Calculated results with some random noise added

4H-carborundum, F–F complex (F_C–F_i); approximate HSE06 hybrid DFT; transition level above valence band (+1/0): 2.81 eV
m-zirconium(IV) oxide, Si–vacancy complex (SiZr–VO); approximate HSE06 hybrid DFT; transition level above valence band (0/-1): 4.58 eV
baddeleyite-type hafnium(IV) oxide, Sn–O complex (Sn_Hf–O_i); approximate HSE06 hybrid DFT; binding energy (positive if they attract) (Sn_Hf(0) + O_i(+1) → Sn_Hf–O_i(+1)): 0.41 eV
hafnium zirconate in Pc, Y atom occupying a Hf lattice site (YHf), modeled as an ordered alloy; approximate HSE06 hybrid DFT; transition level above valence band (0/-1): 0.23 eV
aluminium nitride, aluminum–nitrogen divacancy (VAl–VN); approximate HSE06 hybrid DFT (remark: v_Al can rearrange into a lower defect); binding energy (positive if they attract) (v_Al(-3) + v_N(+1) → v_Al–v_N(-2)): 3.25 eV